B and Nb on each other's sites in Nb3B3C [Cmcm] (charge: 0) was studied in ML-r2SCAN, where its antisite pair formation energy (nearby sites) equals 9.8 eV.

Within ML-r²SCAN+rVV10, the (10-14) face of RbScO2 [R-3m] is found to have an IP of 3.7 eV.

O migration by the vacancy mechanism in Ba6ZrO8 [Fm-3m] (charge: -2, path: the easiest) was studied in ML-r²SCAN on a learned potential's paths, where its diffusion energy barrier equals 1.1 eV.

the a-SiO2/a-HfO2 interface with In–Al oxide interlayer (cation ratio 75:25) was studied in ML-r2SCAN (remark: a learned potential made the glass; this method failed a lab check; the HfO2 is largely crystalline), where its ΔVT equals -0.10 V.